Estimated by a model fitted to DFT

We ran ML-HSE06 on the nearest-neighbour configuration of one Bi atom in place of a host Ge atom and the Li interstitial in germanium and found that its defect-pair binding energy for Bi_Ge(+1) + Li_i(+1) + 2 e⁻ → Bi_Ge–Li_i(0) is 0.06 eV. When Lu on Si's site next to Sn on Si's site in HfSiO4 (I41/amd) is calculated with surrogate HSE06, the binding energy (positive if they attract) (Lu_Si(0) + Sn_Si(0) → Lu_Si–Sn_Si(0)) is 0.07 eV. We ran surrogate HSE06 on the first-neighbour pair formed by Fe on the In sublattice and Ga occupying one In site in zinc-blende InP and found that its binding energy at E_F = the valence band's top is -0.02 eV. When K substituting for Ga and substitutional Al on the Zn site on neighbouring sites in InGaZnO4 (P2/m) (an ordered alloy) is calculated with surrogate HSE06, the pair binding energy at total charge -1 is 0.86 eV. When C_int with charge +2 in polar orthorhombic HfO2 is calculated with ML-estimated r2SCAN, the hopping barrier for long-range diffusion is 1.07 eV. When the B_Ga-S_O pair in β-Ga2O3 is calculated with surrogate HSE06 (remark: shallow levels aren't counted), the E(+4/+2) − E_VBM is 1.43 eV. When a nearest-neighbor pair of a Li interstitial and a W atom occupying a Ga site in zinc-blende GaAs is calculated with ML-HSE06, the binding energy (positive if they attract) (W_Ga(0) + Li_i(+1) → W_Ga–Li_i(+1)) is 0.19 eV. We ran ML-estimated r2SCAN on Zr_int in charge state +4 in YF3 (orthorhombic) and found that its energy barrier for diffusion (excluding formation) is 2.24 eV. When the first-neighbour pair formed by the Be-on-Si substitution and a vacancy on the Si sublattice in sinoite (Si2N2O) is calculated with ML-estimated HSE06, the stabilization energy of the pair in Be_Si(-1) + v_Si(+1) → Be_Si–v_Si(0) is 1.98 eV. When the As_Si-Zr_Si complex in beta-Si3N4 is calculated with surrogate HSE06, the neutral-state association energy is 0.58 eV. We ran surrogate HSE06 on a nearest-neighbor pair of a Cu_i interstitial and C at an O site in monoclinic ZrO2 (P21/c) (remark: shallow levels aren't counted) and found that its +5/+2 level, VBM-referenced is 2.63 eV. We ran ML-HSE06 on the Y_La substitutional defect and the Mg_La substitutional defect side by side in hexagonal La2O3 (P-3m1) and found that its binding energy of the pair in charge state -1 is 0.13 eV. We ran surrogate HSE06 on the Be_Al-Sr_Al complex in alpha-Al2O3 (R-3c) and found that its binding energy (positive if they attract) (Fermi level at mid-gap) is -0.09 eV. When a complex of Hf at a site normally held by Ce and In on the Ce sublattice at nearest-neighbour separation in fluorite CeO2 is calculated with ML-predicted HSE06, the binding energy of the +1 complex is 0.6 eV. We ran estimated r2SCAN on Au migration by the interstitial mechanism in LaAlO3 (R-3c) (rhombohedral, charge -1) and found that its migration enthalpy is 1.13 eV. We ran ML-HSE06 on As on the O site paired with Ga at an In site in bixbyite In2O3 (remark: shallow levels aren't counted) and found that its 0/-1 transition level relative to the CBM (downward) is 0.43 eV.